# Surrogate-model predictions for known or invented materials

At the ML-HSE06 + SOC level, the junction between InAlAs (18.75% In) and AlAs0.625P0.25Sb0.125 on a (001) GaAs substrate (remark: this method failed a lab check) shows a conduction band offset (AlAs0.625P0.25Sb0.125 relative to In0.1875Al0.8125As) of -0.16 eV.
At the ML-DFT (r2SCAN) level, a (01-12)-oriented surface of Cd2CaC6O6N6 (R-3) (from the bulk band edges) shows an ionisation energy of 7.29 eV.